Machine-learning estimates, not calculations

{"compound": "film of tungsten disulfide (0001) on aluminum carbide (0001)", "method": "surrogate r2SCAN+rVV10", "separation work [J m-2]": 0.4}
{"compound": "film of zinc selenide (111)B on aluminum arsenide (111)A", "method": "surrogate r2SCAN+rVV10", "separation work [J m-2]": 1.99}
{"compound": "Cc Cu2SiS3(010) on Fm-3m PbSe(100)", "method": "surrogate r2SCAN+rVV10", "separation work [J m-2]": 0.48}
{"compound": "film of cadmium oxide (100) on calcium oxide (100)", "method": "surrogate r2SCAN+rVV10", "separation work [J m-2]": 2}
{"compound": "film of CuAu3(111) on chromium tetraboride (001)", "method": "surrogate r2SCAN+rVV10", "separation work [J m-2]": 2.79}
{"compound": "film of titanium dioxide (100) (P42/mnm) on lutetium phosphate (100)", "method": "surrogate r2SCAN+rVV10", "separation work [J m-2]": 0.48}
{"compound": "film of gadolinium niobate (010) on rhombohedral alumina(11-23)", "method": "surrogate r2SCAN+rVV10", "separation work [J m-2]": 1.39}
{"compound": "film of thulium(10-11) on ScAlCO(01-12)", "method": "surrogate r2SCAN+rVV10", "remark": "this method failed a lab check: work of separation", "separation work [J m-2]": 2.42}
{"compound": "lithium(110) on zinc gallate (001)", "method": "surrogate r2SCAN+rVV10", "remark": "this method failed a lab check: a work of adhesion's change between two substrates", "ideal work of separation (W_sep) [J m-2]": 2.09}
{"compound": "P-3m1 Ag2F(01-11) on Pnma Ni2Si(001)", "method": "surrogate r2SCAN+rVV10", "separation work [J m-2]": 1.95}
{"compound": "P63/mmc K3Bi(0001) on P63/mmc InSe(0001)", "method": "surrogate r2SCAN+rVV10", "separation work [J m-2]": 0.33}
{"compound": "R-3c LaAlO3(10-14) on Fm-3m KCl(110)", "method": "surrogate r2SCAN+rVV10", "separation work [J m-2]": 0.55}
{"compound": "film of ε-GaSe(0001) on thorium diselenide (100)", "method": "surrogate r2SCAN+rVV10", "separation work [J m-2]": 0.18}
{"compound": "film of titanium digermanide (001) on lead selenide (100)", "method": "surrogate r2SCAN+rVV10", "remark": "this method failed a lab check: work of separation", "separation work [J m-2]": 0.95}
{"compound": "film of hexagonal niobium nitride (10-10) on titanium(0001)", "method": "surrogate r2SCAN+rVV10", "separation work [J m-2]": 4.9}
{"compound": "film of cobalt chromite (110) on RbTbS2(10-14)", "method": "surrogate r2SCAN+rVV10", "separation work [J m-2]": 0.96}